# Surrogate-model predictions

When Ta-Ge-Al-O glass (cation ratio Ta:Ge:Al = 50:30:20) is calculated with ML-r2SCAN+rVV10 (remark: a learned potential made the glass), the density is 5.80 g/cm³.
When K2Li2Gd4Nb2O13 in C2/c is calculated with ML-r²SCAN, the bulk modulus is 93 GPa.
We ran ML-r2SCAN with HSE06 band edges on a substitutional scandium impurity at the magnesium site (ScMg) in Cu4MgO3 in P2 (in the growth that favours it most) (remark: further charges may be stable) and found that its formation energy with Fermi level in mid gap is 1.22 eV.
When the (001) facet of BaU3Zn2Ga3Ge4 in Pmm2 is calculated with ML-r²SCAN, the surface energy is 0.71 J/m2.
When antisite selenium on the mercury sublattice (SeHg) in HgZnSe2 in I-42d is calculated with ML-r2SCAN+rVV10 with HSE06 band edges (remark: further charges may be stable), the transition level above valence band (0/-1) is 1.18 eV.
When YBi3O6 in P2/c is calculated with ML-r2SCAN+U and HSE06, the electronic permittivity is 5.07.
When Pd2PtAs6 in P2_1/c is calculated with ML-r2SCAN+rVV10, the predicted band gap is 0.00 eV.
We ran ML-r²SCAN on amorphous SiO2/HfO2 with an oxide layer of 75% Ge and 25% Eu (remark: a learned potential made the glass; this method failed a lab check; the HfO2 is largely crystalline) and found that its threshold shift is -0.176 V.